Learned estimates of DFT results for materials that may not exist (not simulated directly):

ML-r²SCAN gives YIr2 in contact with CdS(0001) an interface energy of -0.50 J/m².

ML-r²SCAN predicts that YH2 in contact with 3C-SiC(001) has an interface energy of 1.69 J/m².

ML-r²SCAN predicts that Rh2Sn in contact with ZnO(0001) has an interface energy of 1.23 J/m².

ML-r²SCAN predicts that TaB2 in contact with GaN(0001) has an interface energy of -0.04 J/m².

ML-r²SCAN gives Sm on CdS(10-10) an interface energy of -4.11 J/m².

ML-r²SCAN gives NbCr2 on Si(111), with segregated Pt an interface energy of -0.07 J/m².

ML-r²SCAN gives Ni2Ge in contact with GaN(000-1) an interface energy of 1.76 J/m².

ML-r²SCAN predicts that La3Se4 in contact with SiGe(001) has an interface energy of 0.80 J/m².